Calculated results with some random noise added

4H-SiC, F_i-C_i pair / approximate DFT-HSE06 / (−2/−1) level relative to the valence band maximum: 2.48 eV
monoclinic HfO2 in P21/c, Ca_Hf-C_O pair / approximate DFT-HSE06 / (−3/−1) level relative to the valence band maximum: 3.86 eV
α-quartz SiO2, C_O-B_Si pair / approximate DFT-HSE06 (remark: B_Si–C_O(-3) has rearranged away from the named sites; B_Si–C_O(-3) may not be converged) / (−3/−2) level relative to the valence band maximum: 6.12 eV
theta-Al2O3, H_i-Hf_Al pair / approximate DFT-HSE06 / (−2/−1) level relative to the valence band maximum: 6.26 eV
monoclinic ZrO2, Si_Zr-Hf_Zr pair / approximate DFT-HSE06 (remark: some electrons of Hf_Zr–Si_Zr(-2) may be the host's own) / (−2/−1) level relative to the valence band maximum: 4.85 eV
diamond cubic Si in Fd-3m, As on Si's site next to Se on Si's site / approximate DFT-HSE06 / (0/+1) level relative to the valence band maximum: 1.01 eV
β-Ga2O3 in C2/m, Si on Ga's site next to interstitial H / approximate DFT-HSE06 / (0/+2) level relative to the valence band maximum: 3.93 eV
HfZrO4 in Pc, Ta on Hf's site next to interstitial O, an ordered alloy / approximate DFT-HSE06 (remark: the host may rearrange around Ta_Hf–O_i(+3)) / (+1/+3) level relative to the valence band maximum: 0.67 eV